Formula	Symmetry	Method	Result
TiTaVCr$_{3}$	R3m, rhombohedral	ML-r²SCAN	plasma energy 3.97 eV
Nb$_{3}$Pb on diamond (001)	-	ML-r²SCAN	interfacial energy 3.52 J/m2